Surrogate-model predictions for known or invented materials (not simulated directly):

| compound | symmetry | functional | result |
|---|---|---|---|
| Cs4OI2 | I4/mmm | ML-HSE06 | ion-clamped dielectric constant 2.90 |
| SrCa<sub>2</sub>S<sub>3</sub> | No. 71 | ML-HSE06 | ion-clamped dielectric constant 4.36 |
| BiCuP2S6 | R-3 | ML-HSE06, on the structure from r2SCAN+rVV10 | HSE06 electronic dielectric constant 6.69 |
| H<sub>20</sub>C<sub>16</sub>SN<sub>2</sub>O | No. 4 | ML-r2SCAN0 | ion-clamped dielectric constant 2.68 |